# A fitted model's guesses for real and hypothetical materials (not first-principles results)

## amorphous Si0.75Y0.25O1.875
ML-r²SCAN results
remark: a learned potential made the glass
E_form: -3.12 eV atom⁻¹

## CdNiIn2Te4 (I-42m, no. 121), (102) surface plane
ML-r²SCAN results
IP: 4.78 eV

## RuAuGe2 (R3), (02-21) surface
ML-r²SCAN results
surface energy per unit area: 1.09 J m-2

## Sr6Mg2Bi (P-62m, no. 189), (11-20) surface plane
ML-RPBE results
RPBE adsorption energy of O: -2.75 eV

## Ca2CrSn2P2Pt2Rh (P1, no. 1), (-111) surface plane
ML-r²SCAN+rVV10 results
surface energy per unit area: 1.19 J m-2

## Sr7PdAl16Po16Se16 (C2, no. 5), (31-1) surface plane
ML-r²SCAN results
surface energy per unit area: 0.36 J m-2

## MgIrO3 (Pnma, no. 62), (010) surface plane
ML-r²SCAN results
surface energy per unit area: 1.53 J m-2

## NbAs2 (001) (C2/m)/KInTe2 (100) (I4/mcm) stack
ML-r²SCAN+rVV10 with HSE06 band edges results
remark: this method failed a lab check
barrier height Φ_Bn: 0.25 eV

## CuAuSe3 (C2/c, no. 15), gold diffusing interstitially, path: the easiest
ML-r²SCAN on a learned potential's paths results
migration barrier: 0.35 eV

## interface between Ir (111) and WC-terminated ζ-Fe2N-type W2C (110)
ML-r²SCAN+rVV10 results
remark: this method failed a lab check
work of interfacial separation per unit area: 4.91 J m-2

## Sr3Ca (C2/m, no. 12), (110) surface plane
ML-RPBE results
RPBE adsorption energy of C: 2.90 eV

## amorphous Ta0.74Si0.26O2.37
ML-r²SCAN results
remark: a learned potential made the glass
E_form: -2.90 eV atom⁻¹

## Mg16O31 (Imm2, no. 44)
ML-r²SCAN results
bulk modulus B_0: 123 GPa

## Li2Se (Pnma, no. 62), (210) surface plane
ML-r²SCAN+rVV10 results
IP: 5.24 eV

## Zr3Ge (P42/n, no. 86), (110) surface plane
ML-r²SCAN results
electron work function: 3.37 eV

## Ge2MnO4 (I41/acd, no. 142), germanium diffusing interstitially, ion charge: 2, path: the easiest
ML-HSE06 on a learned potential's paths results
migration barrier: 0.73 eV

## Mg6TeWO12 (I422, no. 97)
ML-r²SCAN+U results
CBM effective mass: 1.67 mₑ

## amorphous Sn0.82Ga0.18O1.91
ML-r²SCAN+rVV10 results
remark: a learned potential made the glass
density ρ: 6.41 g cm⁻³

## Ca2CdTeO6 (P21/c, no. 14)
ML-r²SCAN results
CBM effective mass: 0.43 mₑ

## CsNbWO5F2 (P63/mmc, no. 194)
ML-r²SCAN+rVV10 results
estimated VBM–CBM gap: 3.14 eV

## PtCuAu2 (P4mm, no. 99), Au and Pt on each other's sites, charge: 0
ML-r²SCAN results
antisite pair formation energy (nearby sites): 0.02 eV

## La3AgSiS7 (P63, no. 173)
ML-r²SCAN results
CBM effective mass: 1.11 mₑ

## RbZnGaF6 (Imma, no. 74)
ML-r²SCAN results
ΔH_f: -2.90 eV atom⁻¹

## PtO2N2 (R-3m, no. 166)
ML-r²SCAN results
CBM effective mass: 2.21 mₑ